crystal  symmetry  system  theory  remark  result
AlZnSc  P6_3/mmc  -  ML-DFT (r2SCAN)  -  ħω_p 4.81 eV
SnVHf2  P4/mmm  -  ML-DFT (r2SCAN)  -  ħω_p 2.68 eV
manganese dihydride  C2/m  T = 300 K  ML-r2SCAN+U  -  lattice thermal conductivity κ_pure of isotopically pure material 14.7 W/m-K
amorphous SiO2/HfO2 with a mixed-oxide dipole layer (75% Na, 25% Pr)  -  -  ML-DFT (r2SCAN)  a learned potential made the glass; this method failed a lab check; the HfO2 is largely crystalline  threshold voltage shift -1.386 V
ScZrLaTe6S  Pm  -  ML-r2SCAN+rVV10  -  predicted bandgap energy 0.00 eV
TlGe2AsSe4  R3m  (01-15) slab  ML-DFT (r2SCAN)  -  γ_surf 0.19 J m⁻²
RbTa3O12Se2  P-3m1  oxygen self-interstitial (O_i)  ML-r2SCAN with HSE06 band edges  further charges may be stable  (+/0) donor level above the valence band 1.70 eV
IrPdAg2F8  P-1  -  ML-DFT (r2SCAN)  -  bulk elastic modulus 35.6 GPa
CuZn(110) on SnO(001) (litharge structure)  -  -  ML-r2SCAN+rVV10  this method failed a lab check  interfacial work of separation 0.92 J m⁻²
MgAg(100) on top of MgO(100)  -  -  ML-r2SCAN+rVV10 with HSE06 band edges  this method failed a lab check  Schottky barrier Φ_n 2.81 eV
CoLa2C10  Pbam  (010) slab  ML-DFT (r2SCAN)  -  work function φ 3.32 eV
a-Ga64Fe31H5 (at.%, density 2.428 g/cm³)  -  -  ML-r2SCAN+rVV10  a learned potential made the glass  formation energy E_f 0.20 eV atom⁻¹